At the ML-DD-RSH-CAM level, Li incorporated on the Cd sublattice (Li_Cd) in cadmium silicon arsenide (I-42d, No. 122) (remark: further charges may be stable) shows a transition level above valence band (0/-1) of 0.00 eV.

According to ML-r2SCAN meta-GGA, K3Sm(PO4)2 (P2_1/m, No. 11) has a static dielectric constant of 8.9.